Estimates from a network trained on simulations (not calculations):

strontium magnesium fluoride in Cmc2<sub>1</sub>, Sm<sub>Sr</sub> | ML-HSE06 (remark: further charges may be stable; 4f levels left out) | transition level above valence band (+1/0): 8.36 eV
K<sub>3</sub>VO<sub>3</sub>S in P2<sub>1</sub>/m, Ba<sub>K</sub> | ML-r²SCAN with HSE06 band edges (remark: further charges may be stable) | transition level above valence band (+1/0): 3.40 eV
ordered Hf<sub>0.875</sub>Zr<sub>0.125</sub>O<sub>2</sub> in P1, Va<sub>O</sub> | ML-HSE06 (remark: further charges may be stable) | transition level above valence band (+1/0): 4.09 eV
Ca2Pt3O8 in R-3m, Y on Ca's site | ML-HSE06 (remark: further charges may be stable) | transition level above valence band (+1/0): 2.02 eV
BaGaF5 in P212121, S on F's site | ML-r²SCAN with HSE06 band edges (remark: further charges may be stable) | transition level above valence band (+1/0): 3.56 eV
cubic KY<sub>3</sub>F<sub>10</sub>, Zr<sub>Y</sub> | ML-HSE06 (remark: further charges may be stable) | transition level above valence band (+1/0): 7.43 eV
calcium pyrovanadate in C2/m, Mo<sub>V</sub> | ML-HSE06 (remark: further charges may be stable) | transition level above valence band (+1/0): 3.71 eV
ZnGa2Te4 in I-4, V on Zn's site | ML-HSE06 (remark: further charges may be stable) | transition level above valence band (+1/0): 0.52 eV
BP in P63mc, Se on P's site | ML-HSE06 (remark: further charges may be stable) | transition level above valence band (+1/0): 1.65 eV
ordered Mg<sub>0.25</sub>Cd<sub>0.5</sub>Zn<sub>0.25</sub>Se in I-4, W<sub>Cd</sub> | ML-HSE06 (remark: further charges may be stable) | transition level above valence band (+1/0): 1.77 eV
tin disulfide in P2<sub>1</sub>/c, Cl<sub>S</sub> | ML-r²SCAN+rVV10 with HSE06 band edges (remark: further charges may be stable) | transition level above valence band (+1/0): 1.98 eV